Compound & Symmetry & System & Functional & Remark & Result \\
\hline
Ca5Cu2Hg & P31m & - & ML-r²SCAN & - & interband ε2 (3 eV) 2.92 \\
Al2B8O15 & P2/c & - & ML-r²SCAN & - & isochoric specific heat at 298 K 0.839 J/(g K) \\
NiMo2O7 & P21 & S on O's site & ML-HSE06 & further charges may be stable & transition level below conduction band (+1/0) 2.48 eV \\
La3Sc2Zn22Ge2Pd4 & C2/m & - & ML-r²SCAN & - & interband ε2 (1.5 eV) 28.1 \\
ordered CaTe0.5Se0.5 & R-3m & at 300 K & ML-r2SCAN+rVV10 & - & four phonon percent of heat carrying phonons scattering 9.5 \\
Sr3Mg3Sn8 & Immm & (011) face & ML-r²SCAN & - & tensile surface stress averaged over directions 0.72 N/m \\
C8H18Cl2N6O4Pt & P-1 & - & ML-r2SCAN with spin–orbit coupling & - & valence spin splitting coefficient α 0.0000 eV Å \\
ordered Cs0.5Li0.5Co3As7 & Im-3 & - & ML-r²SCAN & - & lead of parallel spins over the best other order 5 meV per magnetic atom \\
FeRu2IrAl4 & R-3m & - & ML-r²SCAN & - & width of hyperbolic range 0.000 eV \\
K2CuP4O12 & P4/ncc & - & ML-r2SCAN+U & - & electron Frohlich coupling 14.1 \\
SrCa2P2 & P-3m1 & - & ML-r2SCAN+rVV10 & - & bulk over shear modulus 1.72 \\
CaTiO3 & I4/mcm & neutral V_O & ML-r²SCAN & - & change of the net moment by a vacancy 0.004 μB \\